## Ge$_4$Ir$_3$Zn$_2$ (No. 64)
ML-DFT-r2SCAN results
interband part of Im ε(ω) at a photon energy of 1.25 eV: 23.4

## Sc2Nb3Al (Cmmm)
ML-DFT-r2SCAN results
interband part of Im ε(ω) at a photon energy of 1.25 eV: 40.2

## La$_2$Si$_4$Sn$_3$W (No. 115)
ML-DFT-r2SCAN results
interband part of Im ε(ω) at a photon energy of 1.25 eV: 34.5

## IrNbSi$_3$ (No. 63)
ML-DFT-r2SCAN results
interband part of Im ε(ω) at a photon energy of 1.25 eV: 21.8

## Ag$_4$Sr$_3$Zn$_4$ (No. 71)
ML-DFT-r2SCAN results
interband part of Im ε(ω) at a photon energy of 1.25 eV: 23.0

## BiSe$_4$Sr$_3$ (No. 139)
ML-r²SCAN+rVV10 results
interband part of Im ε(ω) at a photon energy of 1.25 eV: 0.099

## MoNb$_4$Ta$_5$ (No. 123)
ML-DFT-r2SCAN results
interband part of Im ε(ω) at a photon energy of 1.25 eV: 11.5

## Ga$_2$Ni$_2$Y (No. 155)
ML-DFT-r2SCAN results
interband part of Im ε(ω) at a photon energy of 1.25 eV: 25.2

## Ca$_5$CuMg$_{10}$P$_2$ (No. 107)
ML-DFT-r2SCAN results
interband part of Im ε(ω) at a photon energy of 1.25 eV: 25.9

## Au$_3$Cu$_4$Pt$_2$ (No. 2)
ML-DFT-r2SCAN results
interband part of Im ε(ω) at a photon energy of 1.25 eV: 24.3

## AgCIrSc$_2$ (No. 123)
ML-DFT-r2SCAN results
interband part of Im ε(ω) at a photon energy of 1.25 eV: 20.8

## Hf3Sc3Cr8Si9 (P-3m1)
ML-DFT-r2SCAN results
interband part of Im ε(ω) at a photon energy of 1.25 eV: 28.3

## Ba$_4$Ca$_3$ (No. 139)
ML-DFT-r2SCAN results
interband part of Im ε(ω) at a photon energy of 1.25 eV: 19.2

## RuSeSr$_2$Zn (No. 123)
ML-DFT-r2SCAN results
interband part of Im ε(ω) at a photon energy of 1.25 eV: 13.7

## ordered Sn$_4$Te$_{1.75}$Se$_3$S$_{0.25}$ (No. 12)
ML-r²SCAN+rVV10 results
interband part of Im ε(ω) at a photon energy of 1.25 eV: 10.5

## CoCuMgSn (No. 119)
ML-DFT-r2SCAN results
interband part of Im ε(ω) at a photon energy of 1.25 eV: 25.3

## Ga$_6$Pd$_3$Y$_2$Zn$_3$ (No. 111)
ML-DFT-r2SCAN results
interband part of Im ε(ω) at a photon energy of 1.25 eV: 24.7

## CaFe$_4$Pt$_3$ (No. 139)
ML-DFT-r2SCAN results
interband part of Im ε(ω) at a photon energy of 1.25 eV: 26.4

## CuScY$_6$ (No. 139)
ML-DFT-r2SCAN results
interband part of Im ε(ω) at a photon energy of 1.25 eV: 25.4

## LiMn$_2$Sc (No. 225)
ML-DFT-r2SCAN results
interband part of Im ε(ω) at a photon energy of 1.25 eV: 22.4

## Au$_2$Cu$_6$Pd$_4$Y (No. 71)
ML-DFT-r2SCAN results
interband part of Im ε(ω) at a photon energy of 1.25 eV: 28.0

## AsFe$_9$NiSc$_5$Zn$_3$ (No. 123)
ML-DFT-r2SCAN results
interband part of Im ε(ω) at a photon energy of 1.25 eV: 31.3

## CaLa3Rh2Cu6 (P6/mmm)
ML-DFT-r2SCAN results
interband part of Im ε(ω) at a photon energy of 1.25 eV: 25.9

## NbSc$_6$Ta$_5$Ti$_2$Y$_3$ (No. 71)
ML-DFT-r2SCAN results
interband part of Im ε(ω) at a photon energy of 1.25 eV: 32.6